Source of all values: a machine-learned model estimating the named method's output, not calculations or measurements. Some random noise has been added.

The ML-r2SCAN value of the solute segregation energy (energy with the dopant at its preferred interface site less that with it in the semiconductor) for B substituting for Si at the TiAl3 (D022)/Si(111) interface (remark: an idealized interface) is -0.9 eV.
With exchange and correlation described by ML-r2SCAN, the interfacial dopant segregation energy for the FeGe/Ge(110) interface with a single Ag interstitial (remark: an idealized interface) is about -1.7 eV.
When substitutional Te in the interfacial region of Nb3Ge/Ge(110) (remark: an idealized interface) is treated with ML-r2SCAN, the segregation energy (final minus initial energy as the dopant leaves the semiconductor interior for the best interface site) is -2.93 eV.
According to ML-r2SCAN, the interfacial dopant segregation energy for amorphous Al0.5Ca0.5O0.91N0.23 on Si3Ge(001) with an extra Nb atom between lattice sites at the interface (remark: an idealized interface; a learned potential made the glass) equals 0.0 eV.
According to ML-r2SCAN, the dopant segregation energy (best interface site relative to the semiconductor interior, negative if the interface is preferred) for an interstitial Na atom sitting between the V (bcc) film and the SiGe(110) surface (remark: an idealized interface) equals -0.8 eV.
Property: segregation energy; system: an extra H atom between lattice sites at the junction of Ta5Si3 and Si(111) (remark: an idealized interface); ML-r2SCAN value: -1.44 eV.
We report the ML-r2SCAN dopant segregation energy (positive if the dopant prefers the semiconductor interior to every interface site) for interstitial Cu at the boundary between Ge(001) and a film of VIr3 (remark: an idealized interface) as -1.1 eV.
In the ML-r2SCAN description of Mo at an interstitial site at the junction of V and Si(110) (remark: an idealized interface), the solute segregation energy (energy with the dopant at its preferred interface site less that with it in the semiconductor) is -2.9 eV.
According to ML-r2SCAN, the interface segregation energy (referenced to the dopant inside the semiconductor, negative if the best interface site attracts it) for Te substituting for Si in the interfacial region of VN (rock salt)/Si(111) (remark: an idealized interface) equals -1.0 eV.
In the ML-r2SCAN description of an extra N atom between lattice sites placed at the VN (rock salt)-on-Si(110) interface (remark: an idealized interface), the segregation energy per atom (most stable interface position minus a position inside the semiconductor) is -1.8 eV.
